Estimated by a model fitted to DFT

InBr(010) (Cmcm)/DyNiSb(100) (F-43m) by estimated r²SCAN+rVV10 → work of separation 1.16 J/m²
Re(0001)/HfSi(111) stack by estimated r²SCAN+rVV10 (remark: this method has passed no lab check, and failed one on pairs that react) → work of separation 3.88 J/m²
Ag3PS4(100) (Pmn21)/Li2AgSb(110) (F-43m) by estimated r²SCAN+rVV10 → work of separation 0.99 J/m²
TaN(10-11) (P-62m)/Ir(110) (Fm-3m) by estimated r²SCAN+rVV10 → work of separation 4.28 J/m²